These calculated values have been blurred a little, so none is exact

Q: What does approximate HSE06 give for the Ga_Mg-V_Mg pair in rock-salt MgO?
A: The energy released by the reaction Ga_Mg(+1) + v_Mg(0) → Ga_Mg–v_Mg(+1) is -0.02 eV.

Task: estimate the approximate HSE06 result for Nb on Hf's site in monoclinic HfO2.
Answer: ε(+1/0) above the valence band maximum 3.89 eV

Q: What does approximate HSE06 give for a nearest-neighbor pair of Si replacing a Sb atom and Ga replacing a Sb atom in zinc-blende GaSb (remark: Ga_Sb(-1) may not be converged)?
A: The fixed-charge binding energy (q = -2) is -0.25 eV.

Task: estimate the approximate HSE06 result for the H_i defect as a nearest neighbour of a vacancy on the Ge sublattice in zinc-blende SiGe (an ordered alloy) (remark: v_Ge–H_i(-1) can rearrange into a lower defect; v_Ge–H_i(-2) can rearrange into a lower defect).
Answer: transition level above valence band (-1/-2) 0.91 eV

Task: estimate the approximate HSE06 result for Al at a Ga site paired with a Li atom occupying a Ga site in wurtzite GaN (P63mc).
Answer: binding energy at E_F = the valence band's top 0.22 eV

Task: estimate the approximate HSE06 result for a complex of silver at a cadmium site and an extra, interstitial hydrogen atom in zinc-blende CdTe (F-43m).
Answer: energy lowering upon pairing, Ag_Cd(-1) + H_i(+1) → Ag_Cd–H_i(0) 0.93 eV

Task: estimate the approximate HSE06 result for C on O's site next to Li on Ga's site in β-Ga2O3 (C2/m).
Answer: defect-pair binding energy for C_O(+4) + Li_Ga(-2) → C_O–Li_Ga(+2) 4.52 eV

Q: What does approximate HSE06 give for a Sr_La substitution beside Si in place of one Al atom in rhombohedral LaAlO3?
A: The binding energy (positive if they attract) (Si_Al(+1) + Sr_La(-1) → Si_Al–Sr_La(0)) is 0.49 eV.

Task: estimate the approximate HSE06 result for Ge on the Y site next to Hf on the Y site in bixbyite Y2O3.
Answer: transition level above valence band (+2/0) 3.72 eV

Task: estimate the approximate r2SCAN result for O migration by the vacancy mechanism in SiC (F-43m) (3C, on C's site, paired with a vacancy of C, charge +2).
Answer: migration enthalpy (in all three dimensions) 5.06 eV

Q: What does approximate r2SCAN give for substitutional As on the Si sublattice diffusing with a Si vacancy in C54 TiSi2?
A: The migration barrier (along [3 -1 0]) is 1.05 eV.

Task: estimate the approximate HSE06 result for a nearest-neighbor pair of tungsten substituting for hafnium and a La_Hf substitution in HfZrO4 (Pc) (an ordered alloy).
Answer: E(+1/0) − E_VBM 3.27 eV